Estimated by a model fitted to DFT

When a film of perovskite YScO3(100) on rhombohedral MoS2(0001) is calculated with ML-r2SCAN+rVV10, the W_sep is 0.45 J m⁻².